# A fitted model's guesses for real and hypothetical materials (not first-principles results)

According to ML-DFT (r2SCAN), Pd3Au2Hg2Al4 (space group I4/mmm) has an atomic volume of 16.9 Å3/atom.
According to ML-DFT (r2SCAN), Al$_{7}$Cu$_{2}$GaLa$_{2}$ (space group R$\bar{3}$m, #166) has an atomic volume of 18.7 Å3/atom.
According to ML-r2SCAN+rVV10, Li$_{2}$TlICl$_{2}$ (space group P2$_{1}$/m, #11) has an atomic volume of 26.9 Å3/atom.
According to ML-r2SCAN+rVV10, Ge$_{4}$H$_{6}$O$_{6}$ (space group P2$_{1}$, #4) has an atomic volume of 12.4 Å3/atom.
According to ML-hybrid DFT (HSE06), Al$_{3}$CN$_{4}$ (space group Cm, #8) has an atomic volume of 10.17 Å3/atom.
At the ML-r2SCAN+U level, GdIn3Fe4O12 (space group Pm) shows an atomic volume of 11.2 Å3/atom.
According to ML-DFT (r2SCAN), Sr2MgCdAs2S (space group P2/m) has an atomic volume of 25.8 Å3/atom.
At the ML-r2SCAN+rVV10 level, Au$_{2}$ZrAsP (space group Pmmn, #59) shows an atomic volume of 18.9 Å3/atom.
According to ML-DFT (r2SCAN), Zn6Ga8Si4Ge3Mo3 (space group P2/m) has an atomic volume of 16.8 Å3/atom.
At the ML-DFT (r2SCAN) level, CeTh7BiRhO19 (space group Imma) shows an atomic volume of 14.4 Å3/atom.
According to ML-r2SCAN+rVV10, FrTl2TaS4 (space group I-42m) has an atomic volume of 31.4 Å3/atom.
At the ML-r2SCAN+U level, SnOSe (space group P2$_{1}$3, #198) shows an atomic volume of 19.6 Å3/atom.
At the ML-DFT (r2SCAN) level, ScYCa (space group P4/nmm, #129) shows an atomic volume of 33.8 Å3/atom.
At the ML-DFT (r2SCAN) level, Ti$_{4}$Mg$_{2}$O$_{3}$ (space group R$\bar{3}$m, #166) shows an atomic volume of 12.4 Å3/atom.
According to ML-DFT (r2SCAN), Nb4V2C5 (space group Cm) has an atomic volume of 11.4 Å3/atom.
At the ML-DFT (r2SCAN) level, Ga$_{2}$Mn (space group Cmmm, #65) shows an atomic volume of 15.2 Å3/atom.